Surrogate-model predictions

3C-SiC [F-43m, cubic], interstitial vanadium paired with indium incorporated on the silicon sublattice
functional: ML-HSE06 hybrid DFT
pair binding energy (positive if bound) for In_Si (q = -1) + vanadium_i (q = +2) -> (In_Si-vanadium_i) (q = +1): 1.43 eV